Estimated by a model fitted to DFT

According to ML-estimated r²SCAN+rVV10, Pm-3m NdZn(100) on Cmc21 K2S3(010) (remark: this method failed a lab check: work of separation) has an interfacial work of separation of 2.38 J m⁻².

According to ML-estimated r²SCAN+rVV10, LaGa2(0001) on V2B3(111) has an interfacial work of separation of 2.74 J m⁻².

According to ML-estimated r²SCAN+rVV10, YAg(110) on YNi2(110) has an interfacial work of separation of 3.06 J m⁻².

At the ML-estimated r²SCAN+rVV10 level, Cu3Au(111) on lithium telluride (110) (remark: this method failed a lab check: work of separation) shows an interfacial work of separation of 0.97 J m⁻².

According to ML-estimated r²SCAN+rVV10, YNi2(111) on yttrium orthoaluminate (110) (remark: this method failed a lab check: work of separation) has an interfacial work of separation of 2.59 J m⁻².

According to ML-estimated r²SCAN+rVV10, Cmcm CaAg(010) on Cmcm NaAlF4(010) (remark: this method failed a lab check: work of separation) has an interfacial work of separation of 0.37 J m⁻².

According to ML-estimated r²SCAN+rVV10, gold(111) on Bi2Se3O10(100) (remark: this method failed a lab check: work of separation) has an interfacial work of separation of 0.38 J m⁻².

At the ML-estimated r²SCAN+rVV10 level, Pm-3n Mo3Si(100) on I222 Ag2BaSnS4(001) (remark: this method failed a lab check: work of separation) shows an interfacial work of separation of 2.4 J m⁻².

At the ML-estimated r²SCAN+rVV10 level, gallium antimonide (100) on YNiSb(110) shows an interfacial work of separation of 1.68 J m⁻².

According to ML-estimated r²SCAN+rVV10, Ti2GaN(0001) on magnesium(0001) has an interfacial work of separation of 2.74 J m⁻².

According to ML-estimated r²SCAN+rVV10, P-3m1 ZrS2(0001) on P63/m Sr3GaN3(0001) has an interfacial work of separation of 0.57 J m⁻².

At the ML-estimated r²SCAN+rVV10 level, silver(111)/BaO-terminated barium stannate (001) (cubic perovskite type) (remark: this method failed a lab check: a work of adhesion's change between two substrates) shows an interfacial work of separation of 0.57 J m⁻².